The numbers that follow are not calculations or measurements: all are machine-learned estimates of what the specified method would give. Some random noise has been added.

For an interstitial N atom in the interfacial region of IrGe/SiGe(110) (remark: an idealized interface), the interface segregation energy (referenced to the dopant inside the semiconductor, negative if the best interface site attracts it) expected from estimated DFT-r2SCAN is about -1.0 eV.
Within the estimated DFT-r2SCAN approximation, the segregation energy (final minus initial energy as the dopant leaves the semiconductor interior for the best interface site) for one Co atom in an interstitial position at the interface of YCu2 on Si(111) (remark: an idealized interface) takes the value -2.1 eV.
The dopant segregation energy (positive if the dopant prefers the semiconductor interior to every interface site) obtained with estimated DFT-r2SCAN for one Sb atom in place of a host Ge atom where CaGe meets Ge(110) (remark: an idealized interface) is -1.1 eV.
This section concerns an interstitial Al atom placed at the Zn-on-Si(110) interface (remark: an idealized interface), whose segregation energy per atom (most stable interface position minus a position inside the semiconductor) in estimated DFT-r2SCAN is -1.9 eV.
With the estimated DFT-r2SCAN functional, the interfacial segregation energy (energy at the preferred interface site, taking the semiconductor interior as zero) for a substitutional As atom where Y2In (relaxed from COD 1539401) meets Si(001) (remark: an idealized interface) works out to about -1.0 eV.
If estimated DFT-r2SCAN is used for the Mg-on-Si substitution at the interface of Si(001) with an overlayer of Eu (remark: an idealized interface), the resulting segregation energy is -3.50 eV.
Based on estimated DFT-r2SCAN, the dopant segregation energy for the H interstitial where CuGa2 meets Si(111) (remark: an idealized interface) is estimated at -0.3 eV.
Q: What is the estimated DFT-r2SCAN best-site segregation energy (interface minus semiconductor interior) for an interstitial Mo atom at the Ge(110) face beneath a layer of RhSi (FeSi type) (remark: an idealized interface)? A: about -3.29 eV.
Estimated DFT-r2SCAN | the P-on-Si substitution at the interface between RhBi and Si(001) (remark: an idealized interface) | bulk-to-interface transfer energy (dopant energy at the best interface site minus that in the semiconductor) | -0.7 eV
In the estimated DFT-r2SCAN description of a substitutional Ga atom at the interface between MgGa2 and Si(111) (remark: an idealized interface), the segregation energy per atom (most stable interface position minus a position inside the semiconductor) is about -1.0 eV.
Evaluating the segregation energy per dopant atom for Y2In on Si(111) with a single F interstitial at the interface (remark: an idealized interface) with estimated DFT-r2SCAN gives about -4.7 eV.
